Estimated by a model fitted to DFT

α-quartz SiO2 (space group P3221), Ge_Si-P_Si pair by ML-HSE06 (remark: shallow levels aren't counted) -> transition level for +1/-1 relative to the VBM 5.52 eV
monoclinic ZrO2, Ga on Zr's site next to interstitial Ni by ML-estimated HSE06 (remark: shallow levels aren't counted) -> ε(-1/-2) − E_V 5.08 eV
fluorite CaF2, nearest-neighbor pair of a vacancy on the fluorine site and molybdenum in place of one calcium atom by estimated HSE06 (remark: shallow levels aren't counted) -> 0/-1 thermodynamic level (from VBM) 7.9 eV
tetragonal SrTiO3, Mn on Sr's site next to interstitial Cl by ML-predicted HSE06 (remark: shallow levels aren't counted) -> (+3/+2) level measured from the valence band maximum 0.57 eV
cubic Y2O3 (space group Ia-3), nearest-neighbor pair of a W atom occupying an Y site and a P_O substitution by surrogate HSE06 (remark: shallow levels aren't counted) -> transition level for +3/+2 relative to the VBM 1.73 eV
diamond-cubic Ge (space group Fd-3m), complex of Br on the Ge site and interstitial O by ML-HSE06 (remark: shallow levels aren't counted) -> +1/0 ionization level above the VBM 0.67 eV
c-Si, complex of a Ta_Si substitution and an extra, interstitial Co atom by ML-predicted HSE06 (remark: shallow levels aren't counted) -> position of the +2/+1 level above the VBM 0.55 eV
wurtzite GaN, nearest-neighbor pair of Mo on the Ga site and Cl in place of one N atom by surrogate HSE06 (remark: shallow levels aren't counted) -> thermodynamic +2/+1 level above the valence band 2.82 eV
Si2N2O (space group Cmc21), Ge_Si-V_Si complex by surrogate HSE06 (remark: shallow levels aren't counted) -> transition level above valence band (+1/0) 1.16 eV
Hf0.5Zr0.5O2 in hafnia's polar orthorhombic form, with Hf and Zr in alternate (001) planes, complex of the Li-on-Hf substitution and one Cu atom in an interstitial position at nearest-neighbour separation by estimated HSE06 (remark: shallow levels aren't counted) -> ε(-1/-2) − E_V 3.21 eV
SiGe, ordered as zinc blende (the real alloy is random), nearest-neighbor pair of As substituting for Ge and substitutional As on the Ge sublattice by ML-HSE06 (remark: shallow levels aren't counted) -> transition level above valence band (+1/0) 1.05 eV
wurtzite AlN, Ca occupying one Al site next to the Nb-on-Al substitution by ML-predicted HSE06 (remark: shallow levels aren't counted) -> +2/+1 level relative to the VBM 0.19 eV
rutile SnO2, Mn_Sn substitutional defect adjacent to a vacancy on the O sublattice by ML-predicted HSE06 (remark: shallow levels aren't counted) -> +1/0 thermodynamic level (from VBM) 2.64 eV
wurtzite ZnO (space group P63mc), interstitial Mn next to interstitial vanadium (V, which isn't a vacancy) by ML-estimated HSE06 (remark: shallow levels aren't counted) -> trap level E_t − E_v (+2/+1) 1.85 eV
zinc-blende ZnS (space group F-43m), substitutional Mo on the Zn site paired with a vacant Zn site at nearest-neighbour distance by ML-predicted HSE06 (remark: shallow levels aren't counted) -> -1/-2 charge-state transition energy above the VBM 2.71 eV
monoclinic HfO2 (space group P21/c), vacancy on the Hf site paired with a Ni interstitial by ML-predicted HSE06 (remark: shallow levels aren't counted) -> -1/-2 thermodynamic level (from VBM) 1.97 eV
fluorite CeO2, Ge_Ce-Cr_i complex by ML-predicted HSE06 (remark: shallow levels aren't counted) -> transition level above valence band (+2/+1) 2.51 eV
zinc-blende GaAs, nearest-neighbor pair of a fluorine atom at an interstitial site and a missing gallium atom by ML-estimated HSE06 (remark: shallow levels aren't counted) -> E(-2/-3) − E_VBM 1.17 eV
crystalline InGaZnO4, with Ga and Zn ordered in rows, La on Ga's site next to Si on Ga's site by ML-predicted HSE06 (remark: shallow levels aren't counted) -> +2/+1 ionization level above the VBM 0.12 eV
wurtzite BeO (space group P63mc), Zr substituting for Be beside an Y_Be substitution by ML-HSE06 (remark: shallow levels aren't counted) -> transition level for 0/-1 relative to the VBM 7.55 eV
MgO (space group Fm-3m), B_Mg-Li_i pair by ML-HSE06 (remark: shallow levels aren't counted) -> +2/+1 thermodynamic level (from VBM) 5.2 eV
β-Ga2O3, nearest-neighbor pair of a molybdenum atom occupying a gallium site and magnesium on the gallium site by surrogate HSE06 (remark: shallow levels aren't counted) -> (+2/+1) level measured from the valence band maximum 1.73 eV
zinc-blende ZnSe, one In atom in place of a host Zn atom directly beside the As_Se substitutional defect by ML-predicted HSE06 (remark: shallow levels aren't counted) -> E(+1/0) − E_VBM 0.05 eV
2H-WS2 (space group P63/mmc), complex of Ta substituting for W and Y on the W site by ML-predicted HSE06 (remark: shallow levels aren't counted) -> ε(0/-1) − E_V 0.21 eV